Approximate values: calculated results with some random noise added.

With exchange and correlation described by approximate HSE06 hybrid DFT, the impurity energy on the As sublattice in the first atomic plane of In0.5Ga0.5As, referenced to the principal interfacial site for the In0.5Al0.5As/In0.5Ga0.5As(001) heterojunction with an interfacial C_As defect (1.44·10¹⁴ at./cm²) is 0.03 eV.
The value we adopt for the approximate r2SCAN+rVV10 with HSE06 band edges VBO (BaO2 relative to MgB9N) of I4/mmm BaO2(110) on R-3m MgB9N(10-11) is about -0.86 eV.
Approximate r2SCAN meta-GGA | Ca on Ga's site next to Zn on Ga's site in beta-Ga2O3 (C2/m) | pairing energy for Ca_Ga^0 + Zn_Ga^0 ⇌ (Ca_Ga–Zn_Ga)^0 (energy released on pairing) | about 0.5 eV
According to approximate HSE06 hybrid DFT, the metastable transition level ε(3-/4-) measured down from the CBM for a pair made of fluorine incorporated on the oxygen sublattice and interstitial hydrogen in bromellite (BeO) (remark: some electrons of F_O–H_i(-4) may be the host's own; F_O–H_i(-4) may not be converged) equals about 1.27 eV.
